Within ML-HSE06, GeLuS₄Y₄ (I4/m, tetragonal) is found to have a predicted bandgap of 0.00 eV.

Ga₃Ni₂Yb (Cmcm, orthorhombic) was studied in ML-r²SCAN, where its predicted bandgap equals 0.00 eV.

the RuAl(110)/fluorite-structured PbF₂(110) interface was studied in ML-r²SCAN+rVV10 (remark: this method failed a lab check), where its ideal work of separation equals 0.78 J/m2.

Within ML-r²SCAN, SnTi₅Zn₂ (I4/mmm, tetragonal) is found to have an ωp of 2.68 eV.

Within ML-HSE06, H₂O₆STi (P2₁/c, monoclinic) is found to have a predicted bandgap of 4.48 eV.

Within ML-r²SCAN+U, Ag₃GeO₅Sc (P4₂/mnm, tetragonal) (remark: without LO-TO splitting) is found to have a top zone-centre optical mode of 767 1/cm.

Within ML-r²SCAN, BaRh2TiP (Imm2) is found to have a compression modulus of 102 GPa.

C₂InSe₂V₂ (Ima2, orthorhombic) was studied in ML-r²SCAN, quasi-harmonic to first order, where its αV/3 at 300 K (r2SCAN) equals 10.3 ×10⁻⁶ K⁻¹.

Within ML-r²SCAN with HSE06 band edges, VIr₃ on top of diamond(111) (remark: this method failed a lab check) is found to have an n-type barrier height of 4.28 eV.

CN₄Si₃Zn₂ (P4̄m2, tetragonal) was studied in ML-HSE06, where its heat of formation equals -0.67 eV atom⁻¹.

Within ML-r²SCAN+rVV10, Na₂Rb₂STe (001) (P4mm, tetragonal) is found to have a surface energy σ of 0.24 J/m2.

Within ML-r²SCAN, As₂C₃Ti₅ (I4/mcm, tetragonal) is found to have a shear modulus of 107 GPa.